crystal; symmetry; functional; incompressibility [GPa]
Sr6Y3Si2PtO3; I41/a; ML-r2SCAN+rVV10; 58
GaScN2; R3m; ML-r2SCAN; 180